the calcium rhodium platinum boride Ca2Rh4Pt2B (space group I4/mmm, tetragonal) was studied in ML-DFT-r2SCAN, where its optical reflectivity R at 550 nm equals 59 %.

Within ML-r²SCAN shifted to the HSE06 gap, the copper beryllium aluminum telluride CuBe2AlTe4 (space group I-42m, tetragonal) is found to have a double refraction at long wavelengths of 0.012.